Machine-learning estimates, not calculations

With estimated r2SCAN+rVV10, we obtain for Co-terminated CoSi (111) (FeSi structure) covered by Sb (0001) (remark: this method has passed no lab check, and failed one on pairs that react) an ideal work of separation (W_sep) of 1.02 J/m². Calculations on 6H SiC (0001)B on a trigonal MgO2H2 (0001) substrate with estimated r2SCAN+rVV10 yield a separation work of 1.07 J/m². Calculations on cubic ThN (111) on an orthorhombic TiGe2 (001) substrate with estimated r2SCAN+rVV10 yield a separation work of 3.04 J/m². With estimated r2SCAN+rVV10, we obtain for P63/mmc BN(0001) on I41/a BaAu2O4(110) a separation work of 0.61 J/m². With estimated r2SCAN+rVV10, we obtain for Fd-3m LaPt2(110) on P63/mmc Mo2GaC(10-12) a separation work of 2.67 J/m². Calculations on hexagonal Ti (0001) on a Td-WTe2 (001) substrate with estimated r2SCAN+rVV10 yield a separation work of 1.86 J/m². Calculations on orthorhombic Ir3Si4 (100) on a monoclinic Y2Si2O7 (110) substrate with estimated r2SCAN+rVV10 (remark: this method failed a lab check: work of separation) yield a separation work of 1.3 J/m². With estimated r2SCAN+rVV10, we obtain for β-WP2 (021) on a hexagonal Tm (0001) substrate a separation work of 4 J/m². Calculations on tetragonal Mo5Si3 (110) on a cubic HfO2 (110) substrate with estimated r2SCAN+rVV10 (remark: this method failed a lab check: work of separation) yield a separation work of 1.84 J/m². With estimated r2SCAN+rVV10, we obtain for rutile IrO2 (101) on a tetragonal MnO2 (100) substrate (remark: this method failed a lab check: work of separation) a separation work of 3.44 J/m². With estimated r2SCAN+rVV10, we obtain for rhombohedral BaSiF6 (11-20) on a trigonal La2O2S (0001) substrate a separation work of 0.52 J/m². Calculations on P41212 Ti5Si4(101) on I4/mmm Mn2Au(001) with estimated r2SCAN+rVV10 yield a separation work of 3.33 J/m². With estimated r2SCAN+rVV10, we obtain for cubic SnF3 (100) on a tetragonal Cu2CdSiTe4 (001) substrate a separation work of 0.41 J/m². Calculations on BaWO4 (101) (scheelite structure) covered by La (001) with estimated r2SCAN+rVV10 (remark: this method failed a lab check: a work of adhesion's change between two substrates) yield an ideal work of separation (W_sep) of 0.8 J/m². With estimated r2SCAN+rVV10, we obtain for fcc Cu (100) on a tetragonal K2PtCl4 (201) substrate (remark: this method failed a lab check: work of separation) a separation work of 0.43 J/m². With estimated r2SCAN+rVV10, we obtain for L21 Co2FeAl (111) on a cubic ZnS (110) substrate (remark: this method failed a lab check: work of separation) a separation work of 1.79 J/m².